Task: estimate the ML-r²SCAN result for Li2CrGa9Pt [C2/m].
Answer: interband ε2 (1.5 eV) 38.4

Q: What does ML-r²SCAN give for LiMnIrSb [F-43m]?
A: The interband ε2 (1.5 eV) is 6.8.

Q: What does ML-r²SCAN give for Ba5Mg5Ti3Ir2N3 [P42/nnm]?
A: The interband ε2 (1.5 eV) is 13.8.

Q: What does ML-r²SCAN give for Y₃Mg₂Ga₂Ag₄Ge₄ [P4/mmm, No. 123]?
A: The interband ε2 (1.5 eV) is 23.0.

Q: What does ML-r²SCAN give for Sc7In3B2 [Cmmm]?
A: The interband ε2 (1.5 eV) is 22.1.

Q: What does ML-r²SCAN give for CaNi₂Bi₃ [P6/mmm, No. 191]?
A: The interband ε2 (1.5 eV) is 21.9.

Task: estimate the ML-r²SCAN result for SrAg₄Bi₂ [Ama2, No. 40].
Answer: interband ε2 (1.5 eV) 22.4

Task: estimate the ML-r²SCAN result for Sr₄Ca₂B₁₂Ir₁₅ [Fmmm, No. 69].
Answer: interband ε2 (1.5 eV) 18.4

Q: What does ML-r²SCAN give for Ba₂Fe₄Co₄As [Cm, No. 8]?
A: The interband ε2 (1.5 eV) is 21.6.

Q: What does ML-r²SCAN give for Li₂GaAg₂Ir₆Pd₈ [Pc, No. 7]?
A: The interband ε2 (1.5 eV) is 36.9.

Q: What does ML-r²SCAN give for LaAu₂Ga [Pnma, No. 62]?
A: The interband ε2 (1.5 eV) is 25.7.

Q: What does ML-r²SCAN give for Sr₄In₂Ag₈Sb₂Au₁₅ [Pmm2, No. 25]?
A: The interband ε2 (1.5 eV) is 23.5.

Q: What does ML-r²SCAN give for Sr₂Ca₆IrAu [Fm3̄m, No. 225]?
A: The interband ε2 (1.5 eV) is 12.8.

Task: estimate the ML-r²SCAN result for LaPd4Au2 [I4/mmm].
Answer: interband ε2 (1.5 eV) 23.3

Q: What does ML-r²SCAN give for Ba₃NaSb₂O₉ [P3̄m1, No. 164]?
A: The interband ε2 (1.5 eV) is 0.68.

Q: What does ML-r2SCAN+rVV10 give for Pd2PtBi6 [P-31m]?
A: The interband ε2 (1.5 eV) is 40.0.

Task: estimate the ML-r²SCAN result for Ca₂CuZn₃Al₄ [P4̄m2, No. 115].
Answer: interband ε2 (1.5 eV) 13.5

Task: estimate the ML-r²SCAN result for MgHf₂Au₆ [P6/mmm, No. 191].
Answer: interband ε2 (1.5 eV) 18.8

Q: What does ML-r²SCAN give for SrLaNi₄Rh₂ [P3m1, No. 156]?
A: The interband ε2 (1.5 eV) is 26.2.

Task: estimate the ML-r²SCAN result for Y₄NiPt₂ [R3̄m, No. 166].
Answer: interband ε2 (1.5 eV) 15.7

Q: What does ML-r²SCAN give for Y₂Ni₃GaZn₄ [P4̄m2, No. 115]?
A: The interband ε2 (1.5 eV) is 18.8.

Q: What does ML-r²SCAN give for BaCa4Zr3Pd12 [P4/mmm]?
A: The interband ε2 (1.5 eV) is 19.2.

Task: estimate the ML-r²SCAN result for Ba2Nb3Cu7As7 [I4/mcm].
Answer: interband ε2 (1.5 eV) 14.3

Task: estimate the ML-r²SCAN result for BaNi8Al2 [Immm].
Answer: interband ε2 (1.5 eV) 28.9

Task: estimate the ML-r²SCAN result for PtCu₂Ag [Cmmm, No. 65].
Answer: interband ε2 (1.5 eV) 20.4

Task: estimate the ML-r²SCAN result for AgAuCa14 [Amm2].
Answer: interband ε2 (1.5 eV) 9.3

Q: What does ML-r²SCAN give for La2Ni4InGa [P-6]?
A: The interband ε2 (1.5 eV) is 20.9.

Task: estimate the ML-r²SCAN result for Nb₄CoP [P4/mcc, No. 124].
Answer: interband ε2 (1.5 eV) 38.8

Task: estimate the ML-r²SCAN result for Te2Pd8Pt [C2/m].
Answer: interband ε2 (1.5 eV) 29.6

Task: estimate the ML-r²SCAN result for Ta3WMo2 [P321].
Answer: interband ε2 (1.5 eV) 21.8

Task: estimate the ML-r²SCAN result for Zr4Rh7Sn6 [Im-3m].
Answer: interband ε2 (1.5 eV) 29.3

Task: estimate the ML-r²SCAN result for Ca₃Mg₂Al₄ [C2/m, No. 12].
Answer: interband ε2 (1.5 eV) 30.9